# Properties predicted by machine learning for materials that may not exist

With ML-r2SCAN, we obtain for orthorhombic ZnCrO4 (zinc chromate) [Cmcm] a mean phonon frequency of 403 cm-1. Calculations on monoclinic In2Ag2SiS6 [Cc] with ML-r2SCAN yield a mean phonon frequency of 204 cm-1. Calculations on hexagonal PdPbO3 [P-62m] with ML-r2SCAN+U yield a mean phonon frequency of 320 cm-1. Calculations on monoclinic Ga3LaCaO7 [P21/c] with ML-r2SCAN yield a mean phonon frequency of 343 cm-1. Calculations on orthorhombic W2O11Ta2 [Pnma] with ML-r2SCAN yield a mean phonon frequency of 385 cm-1. With ML-r2SCAN+rVV10, we obtain for orthorhombic Na2KS3 [Cmcm] a mean phonon frequency of 173 cm-1. With ML-r2SCAN+U, we obtain for tetragonal CoGa2BaO5 [I4/mcm] a mean phonon frequency of 322 cm-1. Calculations on triclinic Li4Cs4SiGeO8 [P-1] with ML-r2SCAN yield a mean phonon frequency of 339 cm-1. With ML-r2SCAN+U+rVV10, we obtain for triclinic Pd2VHfBr10 [P-1] a mean phonon frequency of 126 cm-1. With ML-r2SCAN, we obtain for monoclinic ZrCd2O4 [C2/m] a mean phonon frequency of 294 cm-1. Calculations on monoclinic AlBiBa2O6 [P21/m] with ML-r2SCAN yield a mean phonon frequency of 302 cm-1. Calculations on monoclinic CaGeP2O8 [C2/m] with ML-r2SCAN yield a mean phonon frequency of 509 cm-1. With ML-r2SCAN, we obtain for orthorhombic SnZr [Cmcm] a mean phonon frequency of 143 cm-1. Calculations on monoclinic ZrMn3S5 [C2/c] with ML-r2SCAN+rVV10 yield a mean phonon frequency of 192 cm-1. With ML-r2SCAN, we obtain for orthorhombic In2Cu2O5 [Pna21] a mean phonon frequency of 326 cm-1. Calculations on RaSr2FeO5 [I4/mcm] with ML-r2SCAN+U yield a mean phonon frequency of 256 cm-1.